Estimates, from a fitted model

For each compound: ML-estimated atomic volume [Å³/atom]; ML-estimated thermal conductivity [W/(m K)]
LaTlS2 is 28.5 1.2
Co2MnO2F is 11.04 3.9
TbNiSb3 is 22.9 12
RbAgWC2O5 is 16.05 1.4
Sr2Si2CuS7 is 22.7 1.1
W4P2O13 is 12.06 9
Nb3Ge5Pt6 is 15.68 4.1
Rb5V5CoCl6O13 is 19.69 1.2
BaSr4B3BrO9 is 15.37 1.4
KAs3Se5 is 27.5 1.0
Cs2S0.5Te0.5Cl6 is 31.0 0.47
IrAsC2O2F6 is 15.92 1.5
TlAg5Se2S2 is 21.9 0.23
Nd2Se3K is 28.9 13
RbTi6F14 is 13.01 2.1
Pr2S3O12 is 13.61 2.0
Yb4Cu2Ge5 is 19.87 12
LiBiPd2S4 is 19.84 1.7
CdGa3P3Sr3 is 24.5 1.7
PH5CNI5 is 23.6 1.0
Ir2INF4 is 16.49 2.6
As11Na21Sn3 is 26.1 1.2
ZrTi2V2Br2N4O6 (P2_1/c) is 16.70 3.6
Mg4H4Co (I4/m) is 11.58 21
Eu2LuBrO4 is 16.53 3.7
KCd2GaTe4 is 32.5 0.73
NaBrF6 is 14.64 1.1
LuBAu3 is 16.42 22
OsAg is 15.36 45
AsC3Se3NF10 is 16.53 1.1
CdH5C4N3Br2 is 14.03 1.3
RbNa8In3P6 is 24.6 1.4